Machine-learning estimates, not calculations

{"formula": "trigonal ZrTe₂ (0001) covered by tetragonal V₈N (100)", "xc": "estimated r²SCAN+rVV10", "work per unit area to separate the interface into two free surfaces [J/m2]": 1.9}
{"formula": "tetragonal WSi₂ (110) covered by cubic FeCo (110)", "xc": "estimated r²SCAN+rVV10", "work per unit area to separate the interface into two free surfaces [J/m2]": 4.5}